Surrogate-model predictions

{"compound": "film of CrB (010) on Cu₂CdSiTe₄ (001)", "method": "estimated r²SCAN+rVV10", "remark": "this method failed a lab check: work of separation", "work of separation [J/m^2]": 2.24}